Surrogate-model predictions

SiC (P63mc), Co migration by the interstitial mechanism, 4H, charge 0; surrogate DFT (r2SCAN); migration barrier: 1.44 eV